Surrogate-model predictions

estimated hybrid DFT (HSE06) gives Mg on Ge's site next to N on O's site in rutile GeO2 (P42/mnm) (remark: shallow levels aren't counted) a (1+/0) level relative to the valence band maximum of 1.53 eV.
surrogate hybrid DFT (HSE06) gives B on C's site next to a vacancy of C in C (Fd-3m) (remark: shallow levels aren't counted) an acceptor ionization energy (0/1-) of 1.56 eV.
surrogate hybrid DFT (HSE06) predicts that O-site P complexed with O-site Cl in A-lanthanum(III) oxide (remark: shallow levels aren't counted) has a (2+/0) level relative to the valence band maximum of 2.68 eV.
estimated hybrid DFT (HSE06) predicts that an interstitial Fe atom complexed with Al-site Li in zincblende aluminium arsenide (No. 216) (remark: shallow levels aren't counted) has a (1-/2-) level relative to the valence band maximum of 1.94 eV.
ML-predicted hybrid DFT (HSE06) predicts that In-site Si complexed with In-site Li in bixbyite indium sesquioxide (No. 206) (remark: shallow levels aren't counted) has a (1+/0) level relative to the valence band maximum of 0.97 eV.
ML-estimated hybrid DFT (HSE06) predicts that Zr-site Hf complexed with Zr-site Ba in baddeleyite (zirconium oxide) (remark: shallow levels aren't counted) has a (2+/1+) level relative to the valence band maximum of 0.28 eV.
ML-hybrid DFT (HSE06) predicts that Ba on Hf's site next to a vacancy of Hf in HfZrO4 (Pc) (an ordered alloy) (remark: shallow levels aren't counted) has a (2-/4-) level relative to the valence band maximum of 2.1 eV.
surrogate hybrid DFT (HSE06) gives the O self-interstitial complexed with an interstitial Li atom in monoclinic hafnium dioxide (No. 14) (remark: shallow levels aren't counted) a (2+/1+) level relative to the valence band maximum of 0.6 eV.
ML-predicted hybrid DFT (HSE06) predicts that an interstitial O atom complexed with N-site As in beta-trisilicon tetranitride (remark: shallow levels aren't counted) has a (1+/0) level relative to the valence band maximum of 1.04 eV.
surrogate hybrid DFT (HSE06) gives a missing N atom complexed with N-site Se in wurtzite gallium mononitride (remark: shallow levels aren't counted) a (1+/0) level relative to the valence band maximum of 2.55 eV.
estimated hybrid DFT (HSE06) gives an interstitial Mn atom complexed with a missing Al atom in theta-aluminium oxide (remark: shallow levels aren't counted) a (1+/0) level relative to the valence band maximum of 1.36 eV.
ML-hybrid DFT (HSE06) predicts that antisite Si on the Zr sublattice complexed with Zr-site Fe in zircon (ZrSiO$_{4}$) (remark: shallow levels aren't counted) has a (1-/2-) level relative to the valence band maximum of 4.33 eV.
surrogate hybrid DFT (HSE06) predicts that Zn-site Sb complexed with Se-site O in sphalerite zinc monoselenide (remark: shallow levels aren't counted) has an acceptor ionization energy (0/1-) of 1.97 eV.
ML-hybrid DFT (HSE06) predicts that Ag on Si's site next to Se on Si's site in diamond cubic Si (Fd-3m) (remark: shallow levels aren't counted) has a (2+/1+) level relative to the valence band maximum of 0.02 eV.
surrogate hybrid DFT (HSE06) gives an interstitial N atom complexed with an interstitial Co atom in diamond-cubic germanium (No. 227) (remark: shallow levels aren't counted) a (1+/0) level relative to the valence band maximum of 0.12 eV.
estimated hybrid DFT (HSE06) predicts that Ga-site Ni complexed with Ga-site Li in CuAu-I ordered In$_{0.5}$Ga$_{0.5}$As (No. 115) (an ordered alloy) (remark: shallow levels aren't counted) has a (2-/3-) level relative to the valence band maximum of 0.56 eV.
ML-hybrid DFT (HSE06) gives O-site P complexed with Mg-site B in rocksalt magnesium monoxide (remark: shallow levels aren't counted) a (4+/2+) level relative to the valence band maximum of 1.49 eV.
ML-hybrid DFT (HSE06) gives an interstitial N atom complexed with an interstitial Cr atom in zincblende gallium(III) antimonide (No. 216) (remark: shallow levels aren't counted) a (1+/0) level relative to the valence band maximum of 0.37 eV.
ML-hybrid DFT (HSE06) predicts that Al-site Sc complexed with N-site Br in wurtzite aluminium nitride (remark: shallow levels aren't counted) has a (2+/1+) level relative to the valence band maximum of 4.2 eV.
ML-predicted hybrid DFT (HSE06) gives Ti-site Sb complexed with O-site F in antiferrodistortive strontium titanium oxide (remark: shallow levels aren't counted) a (2+/1+) level relative to the valence band maximum of 3.29 eV.
surrogate hybrid DFT (HSE06) gives an interstitial Cl atom complexed with Al-site Na in rhombohedral perovskite lanthanum aluminum oxide (remark: shallow levels aren't counted) a (1-/2-) level relative to the valence band maximum of 2.52 eV.
ML-estimated hybrid DFT (HSE06) predicts that O-site F complexed with O-site As in bixbyite scandium(III) oxide (remark: shallow levels aren't counted) has a (3+/2+) level relative to the valence band maximum of 1.83 eV.
estimated hybrid DFT (HSE06) gives an interstitial F atom complexed with B-site Li in BN (boron nitride) (No. 216) (remark: shallow levels aren't counted) a (2-/3-) level relative to the valence band maximum of 3.44 eV.
estimated hybrid DFT (HSE06) predicts that an interstitial Fe atom complexed with Si-site Fe in sinoite (disilicon dinitride oxide) (remark: shallow levels aren't counted) has an acceptor ionization energy (0/1-) of 3.56 eV.